1. ZrMnSi2 (space group Immm), Mn–Si antisite pair, charge: 0: ML-DFT-r2SCAN formation energy of a pair of neighbouring anti-site defects 2.13 eV
2. AlAs (space group F-43m), Al and As on each other's sites, charge: 0: ML-DFT-r2SCAN formation energy of a pair of neighbouring anti-site defects 4.83 eV